Neither calculated nor measured, every value below is a machine-learned model's estimate of what the named method would find. Some random noise has been added.

The ML-HSE06 functional places the neutral complex binding energy for InGaAs2 (P-4m2) with one Sb atom in place of a host As atom sitting right next to substitutional Cd on the Ga site at about 0.8 eV.
Checked the ML-HSE06 defect-pair binding energy (all species neutral, positive for attraction) for a defect pair in HfO2 (Pca21) with the B_Hf substitutional defect next to the S_O substitutional defect and got 1.79 eV.
For reference, the ML-HSE06 binding energy (neutral pair relative to its separate neutral parts, positive if bound) for the defect formed when a single O vacancy captures an interstitial Zn atom in Hf0.5Zr0.5O2 in hafnia's polar orthorhombic form, with Hf and Zr in alternate (001) planes is 1.72 eV.
ML-HSE06 binding energy (neutral pair relative to its separate neutral parts, positive if bound) for a single Pt interstitial adjacent to the Se_As substitutional defect in zinc-blende GaAs: 0.3 eV.
In the ML-HSE06 description of the nearest-neighbour pair of an interstitial Mn atom and the Fe_i defect in AlAs (F-43m), the pair binding strength (energy by which the neutral pair lies below its separate neutral constituents) is 1.3 eV.
In ML-HSE06, the neutral-state binding energy associated with Se occupying one O site immediately neighbouring the O_i defect in rutile GeO2 is 1.8 eV.
Based on ML-HSE06, the neutral-pair binding energy (positive when the pair is more stable than its separate neutral parts) for a pair of adjacent defects in WSe2 (P63/mmc) comprising the B_i defect and Al at a site normally held by W is estimated at 2.2 eV.
With the ML-HSE06 functional, the association energy (energy released on pairing, with all species neutral) for a single Cu adatom as a nearest neighbour of P on the Mo sublattice in monolayer MoSe2 works out to 2.9 eV.
Here the neutral complex binding energy for a complex of interstitial Ti and the Ca-on-Mg substitution at nearest-neighbour separation in MgO (Fm-3m) is given by ML-HSE06 as 0.9 eV.
